Estimates for ideal, clean interfaces

ML-predicted r²SCAN+rVV10 run on Im-3m V(111) on R-3c Al2O3(0001) (remark: this method failed a lab check: work of separation) finished: ideal work of separation (W_sep) = 2.44 J/m2